Machine-learning estimates for known or invented materials

Compound  Space group  Method  Predicted band-gap energy [eV]
LiMgSb  F-43m  ML-GW (G0W0 from r2SCAN)  2.14
Zr3Pt4Sb4 (zirconium platinum antimonide)  Pm  ML-HSE06  0.78
Ca3Mg3Fe2H28Rh2  C2/m  ML-HSE06  3.48
YScH2Br4  P-6m2  ML-HSE06  3.79